Machine-learning estimates

According to ML-r2SCAN, WGe2 on AlSb(001) has an interface energy of 1.27 J/m².
According to ML-r2SCAN+rVV10, SnH6S2Cl6 in P213 has an electron effective mass of 0.94 m_e.
According to ML-r2SCAN, AgZn on Si(001), with segregated Al has an interface energy of 0.88 J/m².
At the ML-HSE06 + spin-orbit coupling level, Zn0.875Mg0.125Te/InP on In0.875Ga0.125As(110) (remark: this method failed a lab check) shows a hole barrier from the first layer into the second of 0.25 eV.